Machine-learning estimates, not calculations

compound & theory & remark & result \\
\hline
Rh$_2$S$_3$(100) grown on CsBr(110) & ML-estimated r2SCAN+rVV10 & - & work of separation per unit area 0.44 J/m^2 \\
HoMg(110) grown on SrZn$_2$As$_2$(0001) & ML-estimated r2SCAN+rVV10 & this method failed a lab check: work of separation & work of separation per unit area 1.9 J/m^2 \\
Al(001)/CeO$_2$(111) interface & ML-estimated r2SCAN+rVV10 & this method failed a lab check: a work of adhesion's change between two substrates & interface separation energy 1.82 J/m^2 \\
Nb$_2$Se(001) grown on CuGaO$_2$(11$\bar{2}$0) & ML-estimated r2SCAN+rVV10 & this method failed a lab check: work of separation & work of separation per unit area 1.01 J/m^2 \\
Cmcm CaAg(010) on Fm-3m Co2FeAl(111) & ML-estimated r2SCAN+rVV10 & - & work of separation per unit area 2.35 J/m^2 \\
ZrRu(110) grown on CuSe$_2$(101) & ML-estimated r2SCAN+rVV10 & - & work of separation per unit area 3.11 J/m^2 \\
MnSb(10$\bar{1}$1) grown on HfTe$_2$(0001) & ML-estimated r2SCAN+rVV10 & - & work of separation per unit area 0.7 J/m^2 \\
ZnRh$_2$O$_4$(100) grown on NdOBr(001) & ML-estimated r2SCAN+rVV10 & - & work of separation per unit area 1.14 J/m^2 \\